- β-Ga1.75In0.25O3/β-In0.5Al0.5GaO3 heterojunction on a (001) β-Al0.5In0.25Ga1.25O3 substrate: an ML model of a dielectric-dependent hybrid+SOC (remark: this method failed a lab check) conduction band offset ΔEc (positive if lower in β-In0.25Ga1.75O3) 0.1 eV